These calculated values have been blurred a little, so none is exact

crystal	space group	system	method	remark	result
zircon-type ZrSiO4	-	vacant oxygen site beside an oxygen vacancy	approximate HSE06	-	fixed-charge binding energy for v_O(-2) + v_O(-1) → v_O–v_O(-3) 0.39 eV
α-Al2O3	-	Ti on the Al site beside C replacing an O atom	approximate HSE06	-	binding energy (positive if they attract) (between neutral defects) 2.26 eV
InGaZnO4	P2/m	Al_Zn-F_i pair, an ordered alloy	approximate HSE06	F_i can rearrange into a lower defect	binding energy (positive if they attract) (between neutral defects) 2.39 eV
monoclinic HfO2	-	Ba_Hf-Cu_i pair	approximate HSE06	-	binding energy of the pair in charge state -3 0.24 eV
bixbyite Sc2O3	-	F substituting for O paired with a missing Sc atom	approximate HSE06	the host may rearrange around F_O–v_Sc(+1)	reaction energy gain for F_O(+1) + v_Sc(0) → F_O–v_Sc(+1) 0.85 eV
β-Ga2O3	-	extra, interstitial H atom beside C in place of one O atom	approximate HSE06	the host may rearrange around C_O(+2)	binding energy (positive if they attract) (C_O(+2) + H_i(+1) → C_O–H_i(+3)) 0.53 eV
silicon	-	Se_Si-Cl_i pair	approximate HSE06	-	binding energy (positive if they attract) (Se_Si(0) + Cl_i(0) → Se_Si–Cl_i(0)) 1.38 eV
HfZrO4	Pc	vacancy left by a missing O atom next to the N-on-O substitution, an ordered alloy	approximate HSE06	a level of N_O–v_O may be missing	stabilization energy of the pair in N_O(-1) + v_O(+2) → N_O–v_O(+1) 0.36 eV
4H-SiC	-	Ga_Si substitutional defect immediately neighbouring the O interstitial	approximate HSE06	-	energy lowering upon pairing, Ga_Si(0) + O_i(+1) → Ga_Si–O_i(+1) 1.02 eV
baddeleyite (ZrO2)	-	nearest-neighbour configuration of a vacancy left by a missing O atom and Sr occupying one Zr site	approximate HSE06	-	fixed-charge binding energy for Sr_Zr(-2) + v_O(0) → Sr_Zr–v_O(-2) 0.26 eV
cubic Y2O3	-	nearest-neighbor pair of substitutional nitrogen on the oxygen sublattice and a N_O substitution	approximate HSE06	-	stabilization energy of the pair in N_O(0) + N_O(+2) → N_O–N_O(+2) 4.04 eV
cubic In2O3	-	one F atom in an interstitial position adjacent to the F interstitial	approximate HSE06	F_i–F_i can rearrange into a lower defect; F_i can rearrange into a lower defect	pair binding energy for a Fermi level at mid-gap 0.16 eV
wurtzite ZnO	-	empty Zn lattice site as a nearest neighbour of Cu occupying one Zn site	approximate HSE06	-	binding energy (positive if they attract) (between neutral defects) 0.34 eV
diamond-cubic Ge	Fd-3m	V_Ge-F_i pair	approximate HSE06	-	binding energy (positive if they attract) (between neutral defects) 1.7 eV
wurtzite AlN	-	nearest-neighbor pair of titanium substituting for aluminum and beryllium substituting for aluminum	approximate HSE06	-	binding energy (positive if they attract) (between neutral defects) 2.85 eV
bulk 2H-MoS2	-	nearest-neighbor pair of the molybdenum vacancy and substitutional selenium on the sulfur sublattice	approximate HSE06	-	neutral-state association energy 0.27 eV